Estimates, from a fitted model

Columns: ML-estimated Debye characteristic temperature [K]; ML-estimated formation energy [eV/atom]; ML-estimated shear modulus [GPa]
AsLuPd, 249 -1.19 49.9
Lu<sub>2</sub>O<sub>7</sub>Zr<sub>2</sub>, 500 -3.80 94
Eu<sub>3</sub>Pd<sub>3.68</sub>I<sub>0.32</sub>Si<sub>4</sub>, 243 -0.91 38.4
I4/mmm BaCo<sub>2</sub>Sb<sub>2</sub>, 246 -0.46 32.9
EuOZn, 306 -2.04 42.7
Ho<sub>0.15</sub>Zr<sub>0.85</sub>SnPd, 321 -0.89 58
I4/mmm Al<sub>8</sub>Zr, 489 -0.26 54
Au<sub>0.08</sub>Pt<sub>0.92</sub>, 234 0.04 66
P6<sub>3</sub>/mmc Na<sub>2</sub>SnZn, 235 -0.21 15.8
Mg<sub>0.3</sub>Ta<sub>0.7</sub>, 262 0.07 60
P63mc NaIrBi, 168 -0.14 22.7
Bi<sub>5</sub>Ca<sub>5</sub>Ga<sub>4</sub>, 188 -0.63 22.6
LuNi, 231 -0.44 33.7
ErSbTe, 230 -1.19 37.1
silicon(II) oxide, 518 -2.12 35.9
TlNi2S1.4Se0.6, 190 -0.36 19.6
Tl4Si2Te5, 113 -0.27 8.4
CrS<sub>6</sub>Sn<sub>3</sub>, 244 -0.61 21.6
NdPd2Ge2, 286 -0.86 43.2
Re<sub>0.74</sub>Fe<sub>0.26</sub>, 379 0.00 157
SrGaBi, 183 -0.62 22.8
Ge<sub>1.928</sub>Sb<sub>1.82</sub>Te<sub>4.3616</sub>Si<sub>0.2784</sub>Pb<sub>0.613</sub>, 177 -0.20 17.7
ScCoGe<sub>0.7</sub>Al<sub>0.3</sub>, 437 -0.72 70
Zr<sub>2</sub>Ni<sub>0.51</sub>Fe<sub>0.49</sub>, 234 -0.29 26.4
CdMnSr<sub>4</sub>, 165 -0.08 10.9
Pd<sub>2</sub>PtSi, 296 -0.64 65
Er<sub>0.95</sub>Gd<sub>0.05</sub>Au, 187 -0.89 31.3
Bi<sub>2</sub>CaNi, 186 -0.46 23.9
Pd0.22Ir0.78, 379 0.04 164
Ibam As<sub>2</sub>Eu<sub>2</sub>Mn, 227 -1.18 29.7
P213 PPtS, 326 -0.59 53
Ca<sub>2</sub>Hg, 191 -0.42 14.7